Surrogate-model predictions

Q: What does surrogate r2SCAN+rVV10 give for CoGe(001) (C2/m)/W2B(101) (I4/mcm)?
A: The ideal work of separation (W_sep) is 4.78 J/m².

Q: What does surrogate r2SCAN+rVV10 give for ScSe(100) (Fm-3m)/SrPd5(10-10) (P6/mmm)?
A: The ideal work of separation (W_sep) is 2.83 J/m².

Task: estimate the surrogate r2SCAN+rVV10 result for CuAu3(111) (Pm-3m)/NbAs(001) (I4_1md).
Answer: ideal work of separation (W_sep) 3.6 J/m²

Task: estimate the surrogate r2SCAN+rVV10 result for YScO3(100) (Pnma)/InSb(110) (F-43m).
Answer: ideal work of separation (W_sep) 0.64 J/m²

Q: What does surrogate r2SCAN+rVV10 give for the interface between Nb(110) and YB2(10−11) (remark: this method has passed no lab check, and failed one on pairs that react)?
A: The separation work is 3.16 J/m².

Q: What does surrogate r2SCAN+rVV10 give for YPt3(100) (Pm-3m)/DyNiSb(100) (F-43m) (remark: this method failed a lab check: work of separation)?
A: The ideal work of separation (W_sep) is 3.39 J/m².

Task: estimate the surrogate r2SCAN+rVV10 result for the interface between TiN(001) and CaSnO3(001) (remark: this method failed a lab check: a work of adhesion's change between two substrates).
Answer: separation work 2.03 J/m²

Task: estimate the surrogate r2SCAN+rVV10 result for Pm-3m TmIn3(110) on F-43m ScPdSb(110) (remark: this method failed a lab check: work of separation).
Answer: ideal work of separation (W_sep) 2.26 J/m²

Task: estimate the surrogate r2SCAN+rVV10 result for P4/mbm Mo3B2(110) on Pm-3m Ti3InN(100).
Answer: ideal work of separation (W_sep) 4.74 J/m²

Task: estimate the surrogate r2SCAN+rVV10 result for Pt2Te3(0001) (R-3m)/BeSe(110) (F-43m) (remark: this method failed a lab check: work of separation).
Answer: ideal work of separation (W_sep) 0.27 J/m²

Task: estimate the surrogate r2SCAN+rVV10 result for I4/mcm Pt3Ge(211) on Fm-3m Ir(111).
Answer: ideal work of separation (W_sep) 3.86 J/m²

Task: estimate the surrogate r2SCAN+rVV10 result for Er(0001) (P6_3/mmc)/MnTe(10-12) (P6_3/mmc) (remark: this method failed a lab check: work of separation).
Answer: ideal work of separation (W_sep) 1.86 J/m²

Q: What does surrogate r2SCAN+rVV10 give for Zr3Te(110) (I-4)/Ag5SbS4(010) (Cmc2_1) (remark: this method failed a lab check: work of separation)?
A: The ideal work of separation (W_sep) is 3.77 J/m².

Task: estimate the surrogate r2SCAN+rVV10 result for Ti3Se4(10-10) (P6_3/m)/DyNiSb(110) (F-43m) (remark: this method failed a lab check: work of separation).
Answer: ideal work of separation (W_sep) 1.35 J/m²

Task: estimate the surrogate r2SCAN+rVV10 result for CaAg(001) (Cmcm)/Y2BiO2(001) (I4/mmm).
Answer: ideal work of separation (W_sep) 1.8 J/m²

Task: estimate the surrogate r2SCAN+rVV10 result for YCo5(0001) (P6/mmm)/CuPN2(100) (I-42d) (remark: this method failed a lab check: work of separation).
Answer: ideal work of separation (W_sep) 3.41 J/m²